Properties predicted by machine learning for possibly hypothetical materials (not simulated directly):

compound  space group  method  VB spin-splitting coefficient α [eV Å]
CsKVN3  P-1  ML-r2SCAN + spin-orbit coupling  0.0000
CaInNbO5  C2/c  ML-r2SCAN + spin-orbit coupling  0.0000
K2BiIO6  Fm-3m, cubic  ML-r2SCAN + spin-orbit coupling  0.0000
CaGeS2  P21/c, monoclinic  ML-r2SCAN + spin-orbit coupling  0.0000
PtO2C2  R-3m  ML-r2SCAN + spin-orbit coupling  0.0000
LaNa(SeO4)2  P-1, triclinic  ML-r2SCAN + spin-orbit coupling  0.0000
KCuUS3  P21/m, monoclinic  ML-r2SCAN + spin-orbit coupling  0.0000
Rb3Sc2AcSe6  C2/m, monoclinic  ML-r2SCAN + spin-orbit coupling  0.0000
C18H16Sb2O4  P-1, triclinic  ML-r2SCAN + spin-orbit coupling  0.0000
RbKSn2Br6  R3, rhombohedral  ML-r2SCAN + spin-orbit coupling  0.4381
Li2LaCoH8  P21/c, monoclinic  ML-r2SCAN + spin-orbit coupling  0.0000
C10Br12I2N2  P-1, triclinic  ML-r2SCAN + spin-orbit coupling  0.0000
Ca3C3Se  Cmmm, orthorhombic  ML-r2SCAN + spin-orbit coupling  0.0000
S8H15ClFNO4  P-1  ML-r2SCAN + spin-orbit coupling  0.0000
Na3KAu6S5  P31m, trigonal  ML-r2SCAN + spin-orbit coupling  0.0871
Na3WO3(PO4)  C2/m, monoclinic  ML-r2SCAN + spin-orbit coupling  0.0000
C3H8ReNO4  P21/c  ML-r2SCAN + spin-orbit coupling  0.0000
Se17H15FO  P-1, triclinic  ML-r2SCAN + spin-orbit coupling  0.0000
SrTi5O11  P4/mmm  ML-r2SCAN + spin-orbit coupling  0.0000
RbPbCl3  Pnma, orthorhombic  ML-r2SCAN + spin-orbit coupling  0.0000
ScMnTeS  R-3m, rhombohedral  ML-r2SCAN + spin-orbit coupling  0.0000
Cd2H6Se2Br3Cl3  P1, triclinic  ML-r2SCAN + spin-orbit coupling  0.1190
Li4SiO4  P-1, triclinic  ML-r2SCAN + spin-orbit coupling  0.0000
K3Ca2Cl7  I4/mmm, tetragonal  ML-r2SCAN + spin-orbit coupling  0.0000